# Properties predicted by machine learning for real and hypothetical materials (not simulated directly)

When Sn₂In₄Ca₅ in P6̄2m is calculated with ML-DFT-r2SCAN, the predicted band gap is 0.00 eV.
When TiGa₂Li₂GeO₈ in P222₁ is calculated with ML-DFT-HSE06, the predicted band gap is 4.90 eV.
We ran ML-HSE06 with spin–orbit coupling on Hg0.5Zn0.5S/Al0.25Ga0.75As0.8125Sb0.1875 on GaAs0.5Sb0.5(001) (remark: this method failed a lab check) and found that its CBO (second layer relative to the first layer) is 0.67 eV.
We ran ML-DFT-r2SCAN on amorphous Fe56P31In13 (remark: a learned potential made the glass) and found that its density ρ is 6.73 g/cc.